BiGaO3(001) covered by YB12(100), fit 2 by ML-r²SCAN+rVV10 (remark: this method failed a lab check) → work of separation 1.95 J/m²
CaCd2Te3 (Cc, #9), vacancy on the Te sublattice (VTe), growth conditions giving the lowest defect formation energy by ML-r²SCAN+rVV10 with HSE06 band edges (remark: further charges may be stable) → formation energy with Fermi level in mid gap 1.86 eV
HfMnZn4(111) slab (F-43m, #216) by ML-r²SCAN → surface energy 1.48 J/m²
PdSi/GaN(000-1) by ML-r²SCAN → interface energy 1.17 J/m²
TiSe2 contact to 1L-SnO by ML-r²SCAN+rVV10 → unrelaxed work of separation 0.24 J/m²
Al4CaZn3 (P4/mmm, #123) by ML-r²SCAN → plasma frequency 5.72 eV
BeBi2Sn (I-42d, #122) by ML-r²SCAN+rVV10 → predicted band gap 0.00 eV
Ba3OSb2 (Pbam, #55), N substituting for O (NO) by ML-r²SCAN+rVV10 with HSE06 band edges (remark: further charges may be stable) → transition level above valence band (0/-1) 0.40 eV
I3NNp2(60-1) slab (C2/m, #12) by ML-r²SCAN+D4 → surface energy 0.17 J/m²
Ag5Co2F12 (C2/m, #12) by ML-HSE06 → electronic permittivity 3.46
Pd(001) on CuAlO2(01−12) (delafossite structure) by ML-r²SCAN+rVV10 with HSE06 band edges → electron barrier 2.07 eV
amorphous As58Sb11Te25Se6 by ML-r²SCAN with HSE06's shift (remark: a learned potential made the glass; this method failed a lab check) → predicted Tauc gap 0.65 eV
β-Al1.5In0.5O3/β-AlIn0.25Ga0.75O3 on β-In0.25Ga1.75O3(001) by an ML model of a dielectric-dependent hybrid+SOC (remark: this method failed a lab check) → hole barrier from the first layer into the second -0.16 eV
amorphous 40.7Ta2O5·28.8La2O3·30.5PbO by ML-r²SCAN+rVV10 (remark: a learned potential made the glass) → Young's modulus 71 GPa
TaRu(111) covered by TaN(11-20) (P-62m) by ML-r²SCAN+rVV10 (remark: this method failed a lab check) → work of separation 3.84 J/m²
interface of In0.125Al0.75Ga0.125As with AlAs0.8125P0.1875 on a (110) AlAs0.71Sb0.29 substrate by ML-HSE06+SOC (remark: this method failed a lab check) → electron barrier from the first layer into the second -0.20 eV
In2Ni4PtSr (P-6m2, #187) by ML-r²SCAN → bulk modulus 96 GPa
Al9Ca7Si5Y3 (P31m, #157) by ML-r²SCAN → plasma frequency 2.24 eV
amorphous Si9Sb18S73 by an ML model of a learned potential → density 2.86 g/cm³
ErPd2Sn2(11-20) slab (P3m1, #156) by ML-r²SCAN → adsorption energy of O by r2SCAN -1.35 eV
Cu(111) covered by MgI2(0001), fit 3 by ML-r²SCAN+rVV10 (remark: this method failed a lab check) → work of separation 0.52 J/m²
BaTiO2(SO4) (P-1) by ML-r²SCAN+rVV10 → energy of formation -2.70 eV per atom
AuCa2Ru3Si4 (P-4m2, #115) by ML-r²SCAN → plasma frequency 3.85 eV
AsCa2MgN (Cmc21, #36) by ML-HSE06 → electronic permittivity 6.82
LiNp2S8Sb (Cc, #9) by ML-r²SCAN+rVV10 → hole mass 4.0 m_e
amorphous As81Si19 oxide by ML-r²SCAN (remark: a learned potential made the glass) → static dielectric constant 7.38
Ge2MgSe5(111) slab (Cmcm, #63), from the bulk band edges by ML-r²SCAN+rVV10 → ionization potential 5.69 eV
crystalline OsTaC2 on amorphous ZrO2 by ML-r²SCAN (remark: a learned potential made the glass; this method failed a lab check) → effective work function 4.12 eV
IrTe2 contact to 1L-HfSe2 by ML-r²SCAN+rVV10 with HSE06 band edges (remark: this method failed a lab check) → electron barrier 0.30 eV
CaHgSe2 (P-4m2, #115) by ML-r²SCAN+rVV10 → mean electron mass 0.173 electron masses
C4HgO8Zn3 (I-42m, #121) by ML-r²SCAN → predicted band gap 2.69 eV
Ba2Te4Zr(001) slab (P21/m, #11), from the bulk band edges by ML-HSE06 → ionization potential 4.34 eV